Estimates, from a fitted model

# ML-estimated volume per atom [Å³/atom]; ML-estimated melting point [K]; ML-estimated thermal conductivity k [W/m·K]; ML-estimated Debye temperature [K]
Rb4Ru2F10O = 17.04 856 0.89 219
KAg7(ZnO3)2 = 16.23 1040 0.91 197
Mg3Cl = 22.2 977 42.3 370
Rb3TbSi2O7 = 16.74 1623 1.44 357
Sr7Tl3N2 = 29.6 1133 4.74 203
InZrO3F = 12.33 2013 3.73 439
K3SbAs3O7F7 = 15.73 787 1.20 257
RbNa2La6ClO10 = 17.75 1910 1.37 332
RbTi3S3HgN3 = 18.68 1354 1.99 271
SrNd2Ge3O10 = 13.95 1703 1.63 400
NbP3F14 = 15.98 313 1.44 195
Ba5Sc8Zn4O21 = 13.30 1969 2.33 453
Zr3Ti3TlAg3O14 = 12.68 1553 1.40 379
Ni2Fe3H2S2O17 = 11.60 864 3.78 398
K2TeN2O5 = 16.57 629 1.34 231
Cs2ScClO2 = 24.4 1242 1.03 215
K2Zn3Ge2S8 = 23.9 1084 1.45 254
PrAl3Ga4O12 = 10.28 1797 3.66 600
Ba4Bi3B9S2O28 = 13.07 1256 1.41 327
K7Fe4Te8 = 34.4 1005 1.34 154
SbSAs2F6 = 17.70 493 0.91 191
Sr3NaSi23 = 19.70 1236 10.9 472
Re3Sb7 = 21.9 1542 5.6 288
CsZrF5 = 17.58 807 1.16 211